Approximate values: calculated results with some random noise added.

In approximate r2SCAN+rVV10 with HSE06 band edges, the conduction offset (film less substrate) associated with P-3m1 CaMg2As2(10-11) on I41/amd Mg2NF(001) is about -0.58 eV.
We consider an Ia-3 La2O3 (110)/Pnma YScO3 (001) junction, for which the approximate r2SCAN+rVV10 with HSE06 band edges conduction offset (film less substrate) is about -1.18 eV.
The approximate r2SCAN+rVV10 with HSE06 band edges prediction for the conduction offset (film less substrate) of an I-42d CuBS2 (110)/I4/mmm XeF2 (110) junction is 0.4 eV.
[approximate r2SCAN+rVV10 with HSE06 band edges] The conduction offset (film less substrate) for a R3m MoS2 (0001)/F-43m GaAs (110) junction is 0.1 eV.
Question: For P3221 SiO2(10-10) on F-43m BN(110), what is the conduction offset (film less substrate) in approximate r2SCAN+rVV10 with HSE06 band edges? Answer: about -0.46 eV.
If approximate r2SCAN+rVV10 with HSE06 band edges is used for a P3221 SiO2 (10-10)/F-43m GaP (110) junction, the resulting conduction offset (film less substrate) is about 2.7 eV.
Using approximate r2SCAN+rVV10 with HSE06 band edges, we find that the conduction offset (film less substrate) for a R-3c CaCO3 (21-34)/Pm-3m LaAlO3 (110) junction is about 2.0 eV.
Going by approximate r2SCAN+rVV10 with HSE06 band edges, the conduction offset (film less substrate) for Fd-3m Si(100) on P4/nmm BiOF(001) should be 1.07 eV.
For a system consisting of an I4/mmm Ca4P2O (001)/P4/nmm NdSF (001) junction (remark: 4f levels left out), the approximate r2SCAN+rVV10 with HSE06 band edges conduction offset (film less substrate) is about 1.6 eV.
The approximate r2SCAN+rVV10 with HSE06 band edges number for the conduction offset (film less substrate) of a P3121 Se (10-10)/R-3 CaSnF6 (01-12) junction is about -0.75 eV.
Using approximate r2SCAN+rVV10 with HSE06 band edges, we find that the conduction offset (film less substrate) for a P63/mmc CuScO2 (10-10)/P63/mmc BN (0001) junction is about -1.19 eV.
Approximate r2SCAN+rVV10 with HSE06 band edges predicts the conduction offset (film less substrate) for F-43m SiC(111)B on Fm-3m Li2O(111) to be -3.0 eV.
Approximate r2SCAN+rVV10 with HSE06 band edges conduction offset (film less substrate) for P4/nmm NdOCl(001) on P-3m1 CaMg2Bi2(0001) (remark: 4f levels left out): about 0.85 eV.
